Predictions of a model fitted to DFT for known or invented materials

ML-DFT (r2SCAN) run on hexagonal Sr3Cu4As2 (space group P-62m, no. 189) finished: ε_2^inter(0.5 eV) = 5.6
ML-DFT (r2SCAN) run on tetragonal ScRhAu2 (space group I4/mmm, no. 139) finished: ρλ product along the least favorable axis = 22.9 ×10⁻¹⁶ Ω m²
ML-r2SCAN+U run on perovskite samarium chromite finished: Young's modulus E = 263 GPa
ML-r2SCAN+U run on orthorhombic RhO (rhodium monoxide) (space group Pmmn, no. 59) finished: ρ_calc = 8.38 g/cc